These calculated values have been blurred a little, so none is exact

We ran approximate HSE06 hybrid DFT on a $\mathrm{H_{i}}$-$\mathrm{Sr_{La}}$ pair in rhombohedral lanthanum aluminum oxide (#167) and found that its complex binding energy (($\mathrm{Sr_{La}}$–$\mathrm{H_{i}}$)$^{+}$ from $\mathrm{Sr_{La}}^{0}$ + $\mathrm{H_{i}}^{+}$, > 0 is attractive) is 0.12 eV.
We ran approximate HSE06 hybrid DFT on a $\mathrm{V_{W}}$-$\mathrm{N_{S}}$ pair in 2H-tungsten(IV) sulfide and found that its complex binding energy (neutral defects, > 0 is attractive) is 0.23 eV.
When a $\mathrm{Zn_{Sn}}$-$\mathrm{N_{O}}$ pair in rutile tin(IV) oxide is calculated with approximate HSE06 hybrid DFT (remark: N_O–Zn_Sn(+5) may not be converged), the (5+/3+) thermodynamic transition level above the valence band edge is 0.83 eV.
When a $\mathrm{N_{O}}$-$\mathrm{Al_{Hf}}$ pair in monoclinic ordered Hf$_{0.5}$Zr$_{0.5}$O$_{2}$ (#7) (chemically ordered alloy) is calculated with approximate HSE06 hybrid DFT, the (3+/+) thermodynamic transition level above the valence band edge is 1.83 eV.